Surrogate-model predictions

crystal & space group & case & functional & remark & result \\
\hline
SiO2 & P3221 & migration of interstitial Cr, α-quartz, charge +1 & surrogate r2SCAN & - & diffusion barrier 0.17 eV \\
rutile TiO2 & - & Ga on Ti's site next to La on Ti's site & estimated HSE06 & shallow levels aren't counted & 0/-1 ionization level above the VBM 0.71 eV \\
TiN & Fm-3m & S hopping via vacancies, rock-salt, on Ti's site, paired with a vacancy of Ti & ML-predicted r2SCAN & - & migration barrier 4.01 eV \\
ZnSe & - & interstitially diffusing C in the -2 charge state, zinc-blende & surrogate r2SCAN & - & migration energy 1.01 eV \\
HfO2 & Pca2_1, #29 & complex formed by a vanadium interstitial defect and a H interstitial defect & surrogate HSE06 hybrid DFT & shallow levels aren't counted & transition level below conduction band (+3/+2) 3.06 eV \\
silicon & - & B on Si's site next to interstitial Li & ML-predicted HSE06 & - & binding energy (positive if they attract) (Fermi level at the conduction band's bottom) 0.34 eV \\
cuprite Cu2O & - & P occupying one Cu site and one Cd atom in place of a host Cu atom on neighbouring sites & ML-estimated HSE06 & shallow levels aren't counted & +3/+2 ionization level above the VBM 0.04 eV \\
orthorhombic Si2N2O & - & B occupying one Si site as a nearest neighbour of Te occupying one N site & ML-HSE06 & - & energy gain upon B_Si(+1) + Te_N(+2) → B_Si–Te_N(+3) 2.4 eV \\